Surrogate-model predictions

Task: estimate the estimated HSE06 result for tantalum on the aluminum site beside scandium on the aluminum site in wurtzite AlN (space group P63mc) (remark: shallow levels aren't counted).
Answer: transition level above valence band (+1/0) 4.23 eV

Q: What does ML-predicted r2SCAN give for the Br interstitial, q = +1 in La2O3 (space group P-3m1) (hexagonal)?
A: The migration energy is 0.96 eV.

Task: estimate the ML-estimated HSE06 result for the 1NN complex of the Zn_Ge substitutional defect with Be occupying one Ge site in Ge-I (remark: shallow levels aren't counted).
Answer: -3/-4 level relative to the VBM 0.63 eV

Q: What does surrogate HSE06 give for a complex of carbon in place of one silicon atom and lithium in place of one silicon atom in Si2N2O (space group Cmc21)?
A: The binding energy (positive if they attract) (between neutral defects) is 1.37 eV.